# Approximate values from a learned model for possibly hypothetical materials (not calculations)

## Cl2Hg3S2 [#199], (110) facet
ML-r2SCAN+rVV10 results
surface energy σ: 0.37 J/m²

## BaSe4V [#14], (012) facet
ML-r²SCAN results
surface energy σ: 0.29 J/m²

## AlHfO3F [Pc], (110) surface
ML-r²SCAN results
surface energy σ: 1.38 J/m²

## S4Sc2Zr [#65], (100) facet
ML-r2SCAN+rVV10 results
surface energy σ: 0.70 J/m²

## Dy4La2O6Te3 [#69], (001) facet
ML-r2SCAN+rVV10 results
surface energy σ: 0.76 J/m²

## MoO3Sc [#148], (0001) facet
ML-r²SCAN results
surface energy σ: 1.66 J/m²

## LuO6SbSn [#7], (010) facet
ML-r²SCAN results
surface energy σ: 1.49 J/m²

## ordered Na0.5K0.5F2 [#140], (112) facet
ML-r²SCAN results
surface energy σ: 0.26 J/m²